{"formula": "Na4TaNb3O12", "sg": "R3", "xc": "ML-r2SCAN meta-GGA", "CBM effective mass [m0]": 1.84}
{"formula": "CaK4F6", "sg": "P1, No. 1", "xc": "ML-r2SCAN meta-GGA", "CBM effective mass [m0]": 0.58}
{"formula": "GdLuO2(O2)", "sg": "Cm, No. 8", "xc": "ML-r2SCAN meta-GGA", "CBM effective mass [m0]": 2.38}
{"formula": "Li4Si13H12PbS4O", "sg": "P21, No. 4", "xc": "ML-r²SCAN+rVV10", "CBM effective mass [m0]": 0.82}
{"formula": "BaGaAlSe4", "sg": "P4/nbm", "xc": "ML-r²SCAN+rVV10, without spin-orbit coupling, over all directions", "CBM effective mass [m0]": 0.35}
{"formula": "Al2Si4O10(O2)", "sg": "P-1", "xc": "ML-r²SCAN+rVV10", "CBM effective mass [m0]": 8.5}
{"formula": "Rb6Ga2Sb3O3F19", "sg": "P21/c, No. 14", "xc": "ML-r2SCAN meta-GGA", "CBM effective mass [m0]": 1.26}
{"formula": "Sr2BaMnO5", "sg": "P-1, No. 2", "xc": "ML-r²SCAN+U", "CBM effective mass [m0]": 6.7}
{"formula": "Gd2MgAl2TeO6", "sg": "Pbcm", "xc": "ML-r2SCAN meta-GGA", "CBM effective mass [m0]": 3.4}
{"formula": "NaBaInTe2", "sg": "P3m1, No. 156", "xc": "ML-r²SCAN+rVV10", "CBM effective mass [m0]": 0.42}
{"formula": "C3H5NO2SMg", "sg": "P212121, No. 19", "xc": "ML-r²SCAN+rVV10", "CBM effective mass [m0]": 4.1}
{"formula": "Zr2Ta2Si4Ag3O20", "sg": "P-4, No. 81", "xc": "ML-r2SCAN meta-GGA", "CBM effective mass [m0]": 5.5}
{"formula": "CdSnF6", "sg": "R-3, No. 148", "xc": "ML-r2SCAN meta-GGA", "CBM effective mass [m0]": 0.55}
{"formula": "(C4H4N2)(C2I2)", "sg": "P-1", "xc": "ML-r²SCAN+rVV10", "CBM effective mass [m0]": 3.5}
{"formula": "CsLa3SmSbTe8", "sg": "P212121, No. 19", "xc": "ML-HSE06 with spin–orbit coupling", "CBM effective mass [m0]": 0.66}
{"formula": "PbY2Si2S8", "sg": "Cc, No. 9", "xc": "ML-r2SCAN meta-GGA", "CBM effective mass [m0]": 1.98}
{"formula": "Ba8Na3GaBi3P4", "sg": "C2, No. 5", "xc": "ML-r²SCAN+rVV10", "CBM effective mass [m0]": 1.20}
{"formula": "FeHf14ZrO32", "sg": "P1, No. 1", "xc": "ML-r2SCAN meta-GGA", "CBM effective mass [m0]": 16.7}
{"formula": "MgTi2O2(AsO4)2", "sg": "Fdd2, No. 43", "xc": "ML-r2SCAN meta-GGA", "CBM effective mass [m0]": 5.2}
{"formula": "Sr3(BO3)(PO4)", "sg": "P-6, No. 174", "xc": "ML-r2SCAN meta-GGA", "CBM effective mass [m0]": 0.55}
{"formula": "Hg2Pb2S3I4", "sg": "P21/c, No. 14", "xc": "ML-r²SCAN+rVV10", "CBM effective mass [m0]": 0.91}
{"formula": "SbH3Se", "sg": "Pmc21, No. 26", "xc": "ML-r²SCAN+rVV10", "CBM effective mass [m0]": 0.44}
{"formula": "Rb2TlTiBr6", "sg": "P-1, No. 2", "xc": "ML-r²SCAN+U+rVV10", "CBM effective mass [m0]": 3.4}
{"formula": "BaSnGePN5", "sg": "P212121, No. 19", "xc": "ML-r²SCAN+rVV10", "CBM effective mass [m0]": 0.42}